Estimated by a model fitted to DFT

At the estimated HSE06 level, Mo on Ga's site next to interstitial Cu in beta-Ga2O3 (C2/m) shows a binding energy (positive if they attract) (Mo_Ga(+2) + Cu_i(+1) → Mo_Ga–Cu_i(+3)) of -0.56 eV.
At the ML-predicted HSE06 level, a pair made of a substitutional titanium impurity at the carbon site and a substitutional antimony impurity at the silicon site in 4H-silicon carbide shows a binding energy (positive if they attract) (Sb_Si(+1) + Ti_C(+1) → Sb_Si–Ti_C(+2)) of 0.01 eV.
At the ML-predicted HSE06 level, a pair made of a substitutional lutetium impurity at the hafnium site and a substitutional arsenic impurity at the hafnium site in baddeleyite-type hafnium oxide shows a binding energy (positive if they attract) (between neutral defects) of 3.46 eV.
According to estimated HSE06, I on O's site next to Ta on Al's site in α-Al2O3 (R-3c) has a binding energy (positive if they attract) (I_O(+1) + Ta_Al(-1) → I_O–Ta_Al(0)) of 1.61 eV.
At the ML-HSE06 level, a pair made of a substitutional indium impurity at the boron site and a substitutional gallium impurity at the boron site in h-boron nitride (P63/mmc, #194) shows a binding energy (positive if they attract) (Fermi level at the conduction band's bottom) of -0.13 eV.
According to ML-predicted HSE06, a vacancy of Zr next to interstitial O in HfZrO4 (Pc) (an ordered alloy) has a binding energy (positive if they attract) (v_Zr(-4) + O_i(-2) → v_Zr–O_i(-6)) of -0.12 eV.
At the ML-HSE06 level, a pair made of the chlorine interstitial and a substitutional aluminum impurity at the gallium site in wurtzite gallium nitride shows a binding energy (positive if they attract) (Al_Ga(0) + Cl_i(0) → Al_Ga–Cl_i(0)) of 0.29 eV.
According to estimated HSE06, a pair made of the potassium interstitial and a missing silicon atom in alpha-quartz silica (P3221, #154) has a binding energy (positive if they attract) (v_Si(-1) + K_i(+1) → v_Si–K_i(0)) of 3.41 eV.
According to ML-predicted HSE06, a pair made of a missing tellurium atom and a substitutional scandium impurity at the cadmium site in zinc-blende cadmium telluride has a binding energy (positive if they attract) (Fermi level at the conduction band's bottom) of 0.19 eV.
According to estimated HSE06, a pair made of the arsenic self-interstitial and a substitutional manganese impurity at the indium site in CuAu-I ordered In0.5Ga0.5As (ordered alloy phase) has a binding energy (positive if they attract) (between neutral defects) of 1.55 eV.
According to estimated HSE06, a pair made of the vanadium interstitial and aluminum at a substitutional site in diamond cubic silicon (Fd-3m, #227) has a binding energy (positive if they attract) (Al_Si(-1) + vanadium_i(+2) → Al_Si–vanadium_i(+1)) of 1.17 eV.
At the ML-HSE06 level, La on Mg's site next to Nb on Mg's site in MgO (Fm-3m) shows a binding energy (positive if they attract) (La_Mg(+1) + Nb_Mg(+1) → La_Mg–Nb_Mg(+2)) of -0.24 eV.
At the ML-predicted HSE06 level, a pair made of the iron interstitial and a substitutional hafnium impurity at the zirconium site in monoclinic zirconia (P21/c, #14) shows a binding energy (positive if they attract) (between neutral defects) of 0.04 eV.